Learned estimates of DFT results for materials that may not exist (not first-principles results):

When a H interstitial defect in tungsten dinitride (space group Fd-3m) is calculated with ML-r2SCAN with HSE06 band edges (remark: further charges may be stable), the (+1/0) donor level below the conduction band is 0.00 eV.
We ran ML-PBEsol+U on Mg2HfO4 (space group Fd-3m) and found that its band strength A of the most intense IR absorption is 2653 km/mol.
We ran ML-r2SCAN+U on zinc chromate(VI) (space group Cmcm) and found that its phonon free energy F_ph(600 K) is -38 meV per atom.
We ran ML-r2SCAN on Hf3Ge2As7 (space group Pm) and found that its K is 102 GPa.
We ran ML-r2SCAN on Fe6AuP4 (space group P-6m2) and found that its mean acoustic wave velocity is 3.26 km/s.
When Rb2Sc2PaTe6 (space group C2/m) is calculated with ML-r2SCAN+rVV10 shifted to the HSE06 gap, the limiting efficiency of a 0.5-micrometre-thick solar cell based on the direct absorption spectrum is 20.0 %.
When amorphous Ta21.1Hf6.6Y2.4O69.8 is calculated with ML-r2SCAN+rVV10 (remark: a learned potential made the glass), the average number of nearest neighbors per cation is 5.94.
When AlIn2AsS3 (space group Pmn2_1) (at 300 K) is calculated with ML-r2SCAN+rVV10, the C_v-weighted anharmonic phonon linewidth as % of frequency is 1.23.
We ran ML-r2SCAN on Ta2AgAl (space group Fm-3m) and found that its interband imaginary permittivity ε″ at 1.5 eV is 25.8.
When the GaAs1−xSbx (x = 0.9375)/InAs1−xPx (x = 0.6875) heterojunction grown on GaAs(001) is calculated with ML-HSE06 + SOC, the predicted bandgap of GaAs0.0625Sb0.9375 is 0.489 eV.
We ran ML-r2SCAN on RbAl7O2N6 (space group P31c) and found that its (k_t²)_max is 0.78 %.
When barium cadmium diphosphate (space group P-1) is calculated with ML-r2SCAN, the mean acoustic wave velocity is 2.80 km/s.